| Compound | Symmetry | Functional | k-linear conduction-band spin-splitting coefficient [eV Å] |
|---|---|---|---|
| La2GeCl2 | P-3m1 | ML-r2SCAN + SOC | 0.000 |
| K3Cd(NO3)Cl4 | Pnma, no. 62 | ML-r2SCAN + SOC | 0.000 |
| ordered NaI0.5Cl0.5O4 | Pmna, no. 53 | ML-r2SCAN + SOC | 0.000 |
| SrReH9 | P63/mmc, no. 194 | ML-r2SCAN + SOC | 0.000 |
| Gd3TiAl5O14 | P-3m1, no. 164 | ML-r2SCAN + SOC | 0.000 |
| Ag3BeF5 | I4/mcm | ML-r2SCAN + SOC | 0.000 |
| Y2Be2ZrO7 | C2/c, no. 15 | ML-r2SCAN + SOC | 0.000 |
| ordered Al0.5In0.5GeS3 | I4/mcm, no. 140 | ML-r2SCAN + SOC | 0.000 |
| NaCs2InCl6 | P21/c, no. 14 | ML-r2SCAN + SOC | 0.000 |
| Al2MoO6 | P-1, no. 2 | ML-r2SCAN + SOC | 0.000 |
| MgGaSiAs3 | Cc | ML-r2SCAN + SOC | 0.094 |
| Ho3OsO7 | C2221, no. 20 | ML-r2SCAN + SOC | 0.118 |